ML-r2SCAN meta-GGA gives a film of AlAu on a-HfO2, with 2 interfacial O atoms per nm² (remark: a learned potential made the glass) a unrelaxed work of separation of 2.85 J/m².
ML-r2SCAN meta-GGA predicts that a film of crystalline Hf3WC4 on a-HfO2 (remark: a learned potential made the glass) has a unrelaxed work of separation of 2.05 J/m².
ML-r2SCAN meta-GGA predicts that crystalline Os on amorphous ZrO2 (remark: a learned potential made the glass) has a unrelaxed work of separation of 1.74 J/m².
ML-r2SCAN meta-GGA gives Ba3Al on amorphous HfSiO4 (remark: a learned potential made the glass) a unrelaxed work of separation of 2.50 J/m².